Values estimated by a neural network for materials that may not exist

1. interface of InGaAs (75% In) with In0.3125Al0.1875Ga0.5As, (001) orientation, at the in-plane lattice constant of InP: ML-HSE06+SOC (remark: this method failed a lab check) barrier height for holes going from In0.75Ga0.25As to In0.3125Al0.1875Ga0.5As 0.10 eV